Learned estimates of DFT results for real and hypothetical materials (not simulated directly)

When H18 O2 Pb13 (space group P-1) is calculated with ML-r²SCAN+rVV10, the conduction-band effective mass is 0.46 m0.
When Fm-3m Al(100) on P2/c GdNbO4(001) is calculated with ML-r²SCAN+rVV10 (remark: this method failed a lab check), the interfacial work of separation is 1.07 J m-2.
When a (301)-oriented surface of O4 Ra2 Sn1 (space group I4/mmm) is calculated with ML-RPBE, the DFT (RPBE) adsorption energy for N* is 2.09 eV.
We ran ML-r2SCAN on Ge4 Ni2 Sb2 Zr3 (space group Fm-3m) and found that its predicted band gap Eg is 0.00 eV.
When the interface of Si0.625Ge0.25Sn0.125 with AlAs on a (110) GaAs substrate is calculated with ML-HSE06 + SOC (remark: this method failed a lab check), the valence-band offset (first layer minus the second layer) is 0.89 eV.
When the 1L-Bi2Se3/TaN(100) interface is calculated with ML-r²SCAN+rVV10 with HSE06 band edges (remark: this method failed a lab check), the electron injection barrier is -0.76 eV.
We ran ML-HSE06 on amorphous Ge4Si11Te47Se38 (remark: a learned potential made the glass) and found that its predicted E_gap (excl. tail states) is 1.67 eV.
We ran ML-r²SCAN+rVV10 with HSE06 band edges on hexagonal BaAgSb(0001) deposited on trigonal La2O3(01-11) and found that its valence-band offset (film minus the substrate) is 4.42 eV.